| Compound | Symmetry | Case | Method | Remark | Result |
|---|---|---|---|---|---|
| tetragonal Zr8NiCu3(102) surface | P4/mmm, No. 123 | - | an ML model of the study of adsorption in HSE06 (starting from r²SCAN's structures) | - | adsorption energy of O by HSE06 -3.33 eV |
| film of NaF(100) on Ag2GeS3(110) | - | - | ML-r²SCAN+rVV10 with HSE06 band edges | - | valence offset (film less substrate) -3.50 eV |
| cubic YIn3(221) surface | Pm-3m, No. 221 | - | ML-r²SCAN | - | work function 3.84 eV |
| monoclinic GeSi2O6 | C2/c, No. 15 | N substitutional on O | ML-HSE06 | further charges may be stable | transition level above valence band (0/-1) 3.45 eV |
| Zr | Fm-3m | neutral Zr vacancy, Zr-rich | ML-r²SCAN | - | formation energy 1.97 eV |
| Tl3Ta in contact with a-HfO2 | - | - | ML-r²SCAN | a learned potential made the glass | unrelaxed work of separation 0.47 J/m² |
| hexagonal Ni13Rh2 | P6mm, No. 183 | - | ML-r²SCAN | - | formation energy 0.04 eV per atom |
| TiW(111) [bcc (111)] deposited on SrF2(111) | - | - | ML-r²SCAN+rVV10 | this method failed a lab check | work of separation 0.96 J/m² |